# Properties predicted by machine learning for possibly hypothetical materials (not simulated directly)

trigonal Cs3K2YCl9 (P-3m1, no. 164) by ML-r2SCAN meta-GGA => states at Fermi level 0.581 per eV per atom